compound; space group; case; functional; remark; result
Al0.6875Ga0.3125Sb–In0.875Al0.125P heterointerface, coherently strained to (110)-oriented GaSb; -; -; ML-HSE06+SOC; this method failed a lab check; electron barrier from the first layer into the second -1.0 eV
VAuCu2; P4/mmm; (201) surface; ML-DFT (r2SCAN); -; adsorption energy of H by r2SCAN -0.5 eV
orthorhombic BaNdCuTe3; Cmcm; -; ML-r2SCAN+rVV10; -; formation energy -1.5 eV per atom
Fm-3m LiF(100) on Pm-3m PbTiO3(110); -; -; ML-r2SCAN+rVV10 with HSE06 band edges; -; valence offset (film less substrate) -3.4 eV
GaAs0.5P0.5–AlAs0.4375P0.5625 heterointerface, coherently strained to (001)-oriented GaAs; -; -; ML-HSE06+SOC; this method failed a lab check; hole barrier from the first layer into the second 0.6 eV
Cu(111)/monolayer ZrS3 contact; -; -; ML-r2SCAN+rVV10 with HSE06 band edges; this method failed a lab check; electron barrier 0.2 eV
a-Te-S-Sb-As (31 at.% S, 20 at.% Sb and 6 at.% As, balance Te); -; -; ML-r2SCAN+D3; a learned potential made the glass; estimated gap without tail states 1.1 eV
monolayer WSSe (Se side down) on Pd(110); -; -; ML-r2SCAN+rVV10 with HSE06 band edges; this method failed a lab check; electron barrier 1.2 eV